Surrogate-model predictions

We ran surrogate r²SCAN+rVV10 on SiC(110) [F-43m] grown on orthorhombic PdP2O6(010) and found that its work per unit area to separate the interface into two free surfaces is 1.59 J/m².
When orthorhombic HfGeTe4(010) grown on cubic Na2S(110) is calculated with surrogate r²SCAN+rVV10, the work per unit area to separate the interface into two free surfaces is 0.24 J/m².
We ran surrogate r²SCAN+rVV10 on Cmce KO(111) on I4/mmm Ba2ZnN2(101) and found that its work per unit area to separate the interface into two free surfaces is 0.63 J/m².
We ran surrogate r²SCAN+rVV10 on cubic ScPt(110) grown on hexagonal TaSi2(10-10) and found that its work per unit area to separate the interface into two free surfaces is 3.17 J/m².
We ran surrogate r²SCAN+rVV10 on Cmce KO(110) on I41/amd ThSiO4(100) and found that its work per unit area to separate the interface into two free surfaces is 1.23 J/m².
When rhombohedral Sb(01-15) grown on B2 TlCl(110) is calculated with surrogate r²SCAN+rVV10 (remark: this method failed a lab check: work of separation), the work per unit area to separate the interface into two free surfaces is 0.27 J/m².
When face-centered cubic Ac(111) grown on α-Li3N(10-10) is calculated with surrogate r²SCAN+rVV10 (remark: this method failed a lab check: work of separation), the work per unit area to separate the interface into two free surfaces is 0.84 J/m².
When fcc Cu(100) grown on rhombohedral Sr2NBr(0001) is calculated with surrogate r²SCAN+rVV10 (remark: this method failed a lab check: work of separation), the work per unit area to separate the interface into two free surfaces is 0.44 J/m².
When I4/mmm TiAl3(001) on I4/mmm WSi2(110) is calculated with surrogate r²SCAN+rVV10, the work per unit area to separate the interface into two free surfaces is 4.03 J/m².
When cubic HoTl(111) grown on rhombohedral Pt2Te3(0001) is calculated with surrogate r²SCAN+rVV10, the work per unit area to separate the interface into two free surfaces is 1.59 J/m².
When rhombohedral NaInSe2(01-12) grown on 3R-CuCrO2(1-102) is calculated with surrogate r²SCAN+rVV10, the work per unit area to separate the interface into two free surfaces is 0.58 J/m².
When α-Co2Si(001) grown on tetragonal NbP(001) is calculated with surrogate r²SCAN+rVV10, the work per unit area to separate the interface into two free surfaces is 4.14 J/m².